Task: estimate the ML model of a learned potential result for Al0.37Si0.33Mg0.22Ti0.08O1.595 glass.
Answer: mass density ρ_m 2.68 g/cm^3

Q: What does an ML model of a learned potential give for As4Ga7Ge5Te84 glass?
A: The mass density ρ_m is 5.58 g/cm^3.

Task: estimate the ML model of a learned potential result for amorphous As91Ta9 oxide.
Answer: mass density ρ_m 3.94 g/cm^3

Task: estimate the ML model of a learned potential result for Ge16S59Si25 glass.
Answer: mass density ρ_m 2.10 g/cm^3

Task: estimate the ML model of a learned potential result for Al0.49Si0.42La0.09OxNy glass (N/(N+O) = 0.4).
Answer: mass density ρ_m 3.33 g/cm^3

Task: estimate the ML model of a learned potential result for La0.63Al0.18Si0.1Ta0.09O1.64 glass.
Answer: mass density ρ_m 5.65 g/cm^3

Task: estimate the ML model of a learned potential result for As9Se45Si46 glass.
Answer: mass density ρ_m 3.31 g/cm^3

Task: estimate the ML model of a learned potential result for amorphous Ir57Si28Sc15 oxynitride with 24% N.
Answer: mass density ρ_m 5.07 g/cm^3

Q: What does an ML model of a learned potential give for Ti0.49Si0.4La0.11O1.945 glass?
A: The mass density ρ_m is 3.62 g/cm^3.

Task: estimate the ML model of a learned potential result for amorphous Sb71Sc22Al7 oxide.
Answer: mass density ρ_m 4.28 g/cm^3

Task: estimate the ML model of a learned potential result for Al0.51Ta0.22Mg0.18Si0.09O1.675 glass.
Answer: mass density ρ_m 4.33 g/cm^3

Q: What does an ML model of a learned potential give for amorphous As90Al10 oxide?
A: The mass density ρ_m is 3.43 g/cm^3.

Task: estimate the ML model of a learned potential result for amorphous Ge30Ga6Te64.
Answer: mass density ρ_m 5.31 g/cm^3

Task: estimate the ML model of a learned potential result for Sc0.34Y0.32Si0.22Al0.12O1.61 glass.
Answer: mass density ρ_m 3.93 g/cm^3

Task: estimate the ML model of a learned potential result for amorphous As75Sc25 oxynitride with 34% N.
Answer: mass density ρ_m 4.14 g/cm^3

Task: estimate the ML model of a learned potential result for As40Si8Te52 glass.
Answer: mass density ρ_m 5.07 g/cm^3

Q: What does an ML model of a learned potential give for amorphous As71Y29 oxynitride with 30% N?
A: The mass density ρ_m is 4.55 g/cm^3.

Task: estimate the ML model of a learned potential result for Ga19Se17Si9Te55 glass.
Answer: mass density ρ_m 4.86 g/cm^3

Task: estimate the ML model of a learned potential result for Si0.66Al0.26La0.08O1.83 glass.
Answer: mass density ρ_m 2.66 g/cm^3

Task: estimate the ML model of a learned potential result for Mg0.32La0.29Si0.27Al0.12O1.475 glass.
Answer: mass density ρ_m 4.09 g/cm^3

Task: estimate the ML model of a learned potential result for Ga31Se59Si10 glass.
Answer: mass density ρ_m 4.17 g/cm^3

Q: What does an ML model of a learned potential give for non-crystalline Si₀.₇₅La₀.₁₇Mg₀.₀₈Ox?
A: The mass density ρ_m is 2.99 g/cm^3.

Task: estimate the ML model of a learned potential result for Si0.75Ta0.25OxNy glass (N/(N+O) = 0.39).
Answer: mass density ρ_m 4.09 g/cm^3

Q: What does an ML model of a learned potential give for Sb25Se63Si12 glass?
A: The mass density ρ_m is 4.43 g/cm^3.

Q: What does an ML model of a learned potential give for amorphous Al79Ta21 oxide?
A: The mass density ρ_m is 4.36 g/cm^3.

Q: What does an ML model of a learned potential give for Si0.51Mg0.27Y0.22OxNy glass (N/(N+O) = 0.36)?
A: The mass density ρ_m is 3.46 g/cm^3.

Task: estimate the ML model of a learned potential result for amorphous Si51Al40Ti9 oxide.
Answer: mass density ρ_m 2.46 g/cm^3

Q: What does an ML model of a learned potential give for amorphous Ge27Al14Te59?
A: The mass density ρ_m is 5.07 g/cm^3.

Task: estimate the ML model of a learned potential result for amorphous Se91Ta9 oxide.
Answer: mass density ρ_m 4.03 g/cm^3

Q: What does an ML model of a learned potential give for amorphous Sb64Y24Ti12 oxynitride with 13% N?
A: The mass density ρ_m is 5.04 g/cm^3.

Q: What does an ML model of a learned potential give for As22S78 glass?
A: The mass density ρ_m is 2.50 g/cm^3.

Task: estimate the ML model of a learned potential result for Al8As24Pt31Te37 glass.
Answer: mass density ρ_m 5.17 g/cm^3